Properties predicted by machine learning for real and hypothetical materials (not calculations)

Within ML-r²SCAN, the mercury gold fluoride HgAuF [Pmn2_1] is found to have a F_vib(1000 K) of -524 meV per atom. Within ML-r²SCAN, Tb3WO7 [Amm2] is found to have a F_vib(1000 K) of -251 meV per atom. Sn(TiO3)2 [Pa-3] was studied in ML-r²SCAN, where its F_vib(1000 K) equals -187 meV per atom. Within ML-r²SCAN, Mg2(YO3)F [Pnma] is found to have a F_vib(1000 K) of -204 meV per atom. Within ML-r2SCAN+rVV10, SrHo3ScSnAu2S10 [P-1] is found to have a F_vib(1000 K) of -397 meV per atom. Within ML-r²SCAN, Sr3V2O3S4 [Pmmm] is found to have a F_vib(1000 K) of -322 meV per atom. Within ML-r2SCAN+rVV10, the silver magnesium titanium telluride Ag2MgTiTe4 [I-4] is found to have a F_vib(1000 K) of -509 meV per atom. Within ML-r²SCAN, intermetallic Sr2Mg17 [R-3m] is found to have a F_vib(1000 K) of -386 meV per atom. the strontium copper hafnium oxide Sr6CuHf2O12 [C2/m] was studied in ML-r²SCAN, where its F_vib(1000 K) equals -287 meV per atom. Ag2HgSiO4 [Pmn2_1] was studied in ML-r²SCAN, where its F_vib(1000 K) equals -326 meV per atom. Within ML-r²SCAN, PH4NaBeF4 [Pna21] is found to have a F_vib(1000 K) of -119 meV per atom. Within ML-r²SCAN, CoS5As8 [P-42m] is found to have a F_vib(1000 K) of -391 meV per atom. the lead oxide PbO [Pnma] was studied in ML-r2SCAN+rVV10, where its F_vib(1000 K) equals -397 meV per atom. Within ML-r²SCAN, ZrRh2P2 [I4/mmm] is found to have a F_vib(1000 K) of -335 meV per atom. Within ML-r2SCAN+U, Mg2ZnIn18Mo3O36 [R-3] is found to have a F_vib(1000 K) of -229 meV per atom. Within ML-r2SCAN+rVV10, Mg8Cd2SeS9 [P3m1] is found to have a F_vib(1000 K) of -327 meV per atom. Within ML-r2SCAN+U, Cs9Sr3Mn4Si2O20 [P-3m1] is found to have a F_vib(1000 K) of -312 meV per atom. Within ML-r²SCAN, intermetallic PdCo2 [Fm-3m] is found to have a F_vib(1000 K) of -369 meV per atom. Within ML-r2SCAN+U, Sr2ZnGe2O7 melilite is found to have a F_vib(1000 K) of -256 meV per atom. the magnesium iridium phosphide Mg4Ir7P6 [Im-3m] was studied in ML-r²SCAN, where its F_vib(1000 K) equals -338 meV per atom. Ba3Te4O11 [P-1] was studied in ML-r²SCAN, where its F_vib(1000 K) equals -318 meV per atom. Within ML-r²SCAN, Si3Sb2S6 [P6_3/mcm] is found to have a F_vib(1000 K) of -338 meV per atom. Within ML-r2SCAN+U, cubic perovskite BaNpO3 is found to have a F_vib(1000 K) of -348 meV per atom. Within ML-r2SCAN+rVV10, BaCaMo2O8 [Cmm2] is found to have a F_vib(1000 K) of -263 meV per atom.